Predictions of a model fitted to DFT for real and hypothetical materials (not simulated directly)

With ML-RPBE, we obtain for orthorhombic YSc2Cu12P6(210) (Pmn21) a RPBE ΔE_ads(*H) of -0.38 eV.
Calculations on orthorhombic TeCu2(112) (Immm) with ML-BEEF-vdW, on RPBE's structures yield a ΔE_ads of O* (DFT, BEEF-vdW) of 1.59 eV.
Calculations on the (021) surface of FeNi2 (Cmcm) with ML-RPBE yield a RPBE ΔE_ads(*C) of 2.29 eV.
With ML-r²SCAN, we obtain for rhombohedral ZnRe4Te7(10-11) (R3) a H adsorption energy (r2SCAN) of -0.08 eV.
Calculations on orthorhombic ThCoGe(101) (Pnma) with ML-RPBE yield a RPBE ΔE_ads(*N) of -1.32 eV.
Calculations on tetragonal ZrPt6Pb(001) (P4/mmm) with an ML model of the study of adsorption in HSE06+D4 (starting from r2SCAN+rVV10's structures) yield an oxygen adsorption energy E_ads at the HSE06-D4 level of 1.37 eV.
With an ML model of the study of adsorption in HSE06+D4 (starting from r2SCAN's structures), we obtain for monoclinic Nd2Co2Si2C(001) (C2/m) an oxygen adsorption energy E_ads at the HSE06-D4 level of -1.63 eV.
With ML-RPBE, we obtain for cubic ZnZr4S8(110) (F-43m) an OH adsorption energy using the revised PBE functional of Hammer, Hansen and Nørskov of -0.75 eV.
Calculations on the (001) surface of Bi2Al4O9 (Pbam) with an ML model of the study of adsorption in HSE06 (starting from r2SCAN+rVV10's structures) yield a hybrid-DFT (HSE06) adsorption energy for *H of 0.37 eV.
With an ML model of the study of adsorption in HSE06 (starting from r2SCAN's structures), we obtain for trigonal Hf2Hg2N(10-11) (P-3m1) a hybrid-DFT (HSE06) adsorption energy for *O of -1.82 eV.
With ML-RPBE, we obtain for the (112) surface of MnCo2As4 (Immm) a RPBE ΔE_ads(*H) of 0.04 eV.
With an ML model of the study of adsorption in HSE06+D4 (starting from r2SCAN's structures), we obtain for the (0001) surface of Y4ScNbC3 (R-3m) a hydrogen adsorption energy E_ads at the HSE06-D4 level of -1.33 eV.